Estimated by a model fitted to DFT

The (Re_Al–Sr_Al) defect complex in corundum (alumina) was studied in surrogate hybrid DFT (HSE06) (remark: shallow levels aren't counted), where its trap level E_t − E_v (+/2+) equals 1.69 eV.

Within ML-predicted DFT (r2SCAN), the P–vacancy pair moving on the Ti sublattice in rutile titanium dioxide (P42/mnm) (triply negative) is found to have a migration barrier of 1.96 eV.

The (Nb_Hf–Nb_Hf) defect complex in m-hafnium oxide was studied in estimated hybrid DFT (HSE06) (remark: shallow levels aren't counted), where its trap level E_t − E_v (0/+) equals 3.73 eV.

Within ML-estimated hybrid DFT (HSE06), a vacancy of Zn next to interstitial Ni in wurtzite ZnO (P63mc) (remark: shallow levels aren't counted) is found to have a trap level E_t − E_v (0/+) of 0.43 eV.

Within ML-predicted DFT (r2SCAN), interstitial Si (Si_i) diffusion in ordered ferroelectric HZO (Pc) (doubly negative) is found to have a migration barrier of 0.99 eV.

The (Be_Si–Mg_Si) defect complex in sinoite (disilicon dinitride oxide) was studied in ML-predicted hybrid DFT (HSE06) (remark: shallow levels aren't counted), where its trap level E_t − E_v (2-/-) equals 2.18 eV.

Within surrogate hybrid DFT (HSE06), the (Cu_Si–Mg_Si) defect complex in α-quartz silica (P3221) (remark: shallow levels aren't counted) is found to have a trap level E_t − E_v (5-/4-) of 6.04 eV.

Within ML-hybrid DFT (HSE06), the (Sn_Ga–C_i) defect complex in wurtzite gallium nitride (P63mc) (remark: shallow levels aren't counted) is found to have a trap depth E_c − E_t (2+/3+) of 2.56 eV.

Within estimated hybrid DFT (HSE06), the (F_O–F_i) defect complex in β-gallium oxide (C2/m) (remark: shallow levels aren't counted) is found to have a trap level E_t − E_v (0/+) of 0.51 eV.

Within ML-hybrid DFT (HSE06), the (Y_In–C_i) defect complex in zinc-blende indium phosphide is found to have a binding energy for neutral defects (energy released on pairing) of 0.38 eV.

Within ML-hybrid DFT (HSE06), Sn on Mo's site next to a vacancy of Mo in 2H-MoS2 (P63/mmc) (remark: shallow levels aren't counted) is found to have a trap level E_t − E_v (3-/2-) of 1.16 eV.

Within ML-hybrid DFT (HSE06), N on Si's site next to interstitial Li in diamond cubic Si (Fd-3m) is found to have a binding energy for Fermi level at the valence band maximum (energy released on pairing) of -0.15 eV.